Surrogate-model predictions

I4/mcm V₅Si₃(100) on top of F4̄3m BAs(100) / estimated r²SCAN+rVV10 (remark: this method failed a lab check: work of separation) / ideal work of separation: 3.73 J m-2